Surrogate-model predictions

With ML-predicted HSE06, we obtain for Ca(C) diffusing via V(C) in the -4 charge state in SiC (3C) a hopping barrier for long-range diffusion of 4.74 eV.
With estimated r2SCAN, we obtain for the +1 state of diffusing Co interstitials in Y3Al5O12 (garnet) a long-range migration barrier of 0.74 eV.
With ML-predicted HSE06, we obtain for the N_O-Sr_Si pair in α-quartz SiO2 (remark: shallow levels aren't counted) a location of ε(-2/-3) above the valence band edge of 5.77 eV.
With estimated r2SCAN, we obtain for Mn_In with a neighbouring V_In in the -4 charge state in InP (F-43m) (zinc-blende) a migration energy of 1.72 eV.
With ML-estimated HSE06, we obtain for the nearest-neighbour pair of Br at a site normally held by O and B substituting for Sc in bixbyite Sc2O3 a binding energy of the pair in charge state -3 of 1.8 eV.
Calculations on the Ba_Ni-V_Ni pair in NiSi2 (Fm-3m) (fluorite-type) with ML-predicted r2SCAN yield a hopping barrier for long-range diffusion of 3.6 eV.
With ML-HSE06, we obtain for substitutional Ta on the Hf sublattice next to a Ni atom at an interstitial site in polar orthorhombic HfO2 (remark: shallow levels aren't counted) a +5/+4 ionization level above the VBM of 0.77 eV.
With ML-estimated r2SCAN, we obtain for Si interstitial with charge -2 in ZnS (zinc-blende) an activation energy for migration of 0.98 eV.
With ML-predicted HSE06, we obtain for a single O atom replacing Ge paired with Cu at an interstitial site at nearest-neighbour distance in diamond-cubic Ge (Fd-3m) (remark: shallow levels aren't counted) a location of ε(+1/0) above the valence band edge of 0.44 eV.
With ML-predicted r2SCAN, we obtain for mobile interstitial Zr carrying total charge +2 in BAs (F-43m) (zinc-blende) a diffusion barrier of 2.47 eV.
Calculations on the C_W-Sr_W complex in 2H-WSe2 with ML-HSE06 yield a pair binding energy (C_W(0) + Sr_W(-1) → C_W–Sr_W(-1)) of 1.57 eV.
Calculations on the nearest-neighbour pair of the V_N defect and Sr substituting for Si in β-Si3N4 (P63/m) with ML-estimated HSE06 (remark: shallow levels aren't counted) yield a transition level above valence band (+3/+2) of 0.14 eV.